| compound | space group | functional | result |
|---|---|---|---|
| Sr4LaIr | I4/m | ML-r2SCAN | interband ε2 (0.5 eV) 52 |
| (0001) Ba3SrPd2O9 surface | P-3m1 | ML-r2SCAN | tensile surface stress averaged over directions 0.7 N/m |